ML estimates for materials that may not exist (not simulated directly).

ML-HSE06 + spin-orbit coupling run on Hg0.3125Cd0.25Mg0.4375S/Mg0.5625Cd0.4375S heterostructure grown on GaAs(001) (remark: this method failed a lab check) finished: conduction band discontinuity ΔE_c (positive if higher in Cd0.4375Mg0.5625S) = 0.66 eV
ML-HSE06 + spin-orbit coupling run on GaP/GaP0.4375As0.5625 heterostructure grown on GaAs(001) (remark: this method failed a lab check) finished: conduction band discontinuity ΔE_c (positive if higher in GaAs0.5625P0.4375) = 0.24 eV
ML-HSE06 + spin-orbit coupling run on Al0.5Ga0.5As0.875Sb0.125/In0.3125Ga0.6875As0.1875P0.8125 heterostructure grown on GaAs(001) (remark: this method failed a lab check) finished: conduction band discontinuity ΔE_c (positive if higher in In0.3125Ga0.6875As0.1875P0.8125) = -0.16 eV
ML-HSE06 + spin-orbit coupling run on In0.9375Al0.0625As0.5625P0.4375/In0.125Ga0.875As0.125Sb0.875 heterostructure grown on InP(001) (remark: this method failed a lab check) finished: conduction band discontinuity ΔE_c (positive if higher in In0.125Ga0.875As0.125Sb0.875) = 0.56 eV
ML-HSE06 + spin-orbit coupling run on Ga0.1875Al0.8125P/GaP heterostructure grown on GaAs(110) (remark: this method failed a lab check) finished: conduction band discontinuity ΔE_c (positive if higher in GaP) = 0.22 eV
ML-HSE06 + spin-orbit coupling run on Al0.3125Ga0.6875Sb/In0.625Ga0.375As on InAs(001) (remark: this method failed a lab check) finished: conduction band discontinuity ΔE_c (positive if higher in In0.625Ga0.375As) = -1.15 eV
ML-HSE06 + spin-orbit coupling run on AlAs0.5P0.5/In0.625Al0.125Ga0.25As0.25P0.75 on GaAs0.75P0.25(001) (remark: this method failed a lab check) finished: conduction band discontinuity ΔE_c (positive if higher in In0.625Al0.125Ga0.25As0.25P0.75) = 0.14 eV
ML-HSE06 + spin-orbit coupling run on Si0.125Ge0.875/In0.5Al0.5P on GaAs(110) (remark: this method failed a lab check) finished: conduction band discontinuity ΔE_c (positive if higher in In0.5Al0.5P) = 0.14 eV
ML-HSE06 + spin-orbit coupling run on In0.125Ga0.875As0.1875Sb0.8125/Zn0.3125Cd0.6875Se0.9375Te0.0625 heterostructure grown on GaSb(001) (remark: this method failed a lab check) finished: conduction band discontinuity ΔE_c (positive if higher in Zn0.3125Cd0.6875Se0.9375Te0.0625) = -0.20 eV
ML-HSE06 + spin-orbit coupling run on GaAs0.8125P0.1875/AlAs0.5P0.5 on GaP(001) (remark: this method failed a lab check) finished: conduction band discontinuity ΔE_c (positive if higher in AlAs0.5P0.5) = -0.56 eV
ML-HSE06 + spin-orbit coupling run on In0.3125Al0.6875As0.1875P0.8125/In0.875Ga0.125As0.25P0.75 heterostructure grown on InP(001) (remark: this method failed a lab check) finished: conduction band discontinuity ΔE_c (positive if higher in In0.875Ga0.125As0.25P0.75) = -0.36 eV
ML-HSE06 + spin-orbit coupling run on In0.5625Al0.4375As0.625P0.375/In0.6875Al0.0625Ga0.25As heterostructure grown on GaSb(110) (remark: this method failed a lab check) finished: conduction band discontinuity ΔE_c (positive if higher in In0.6875Al0.0625Ga0.25As) = -0.47 eV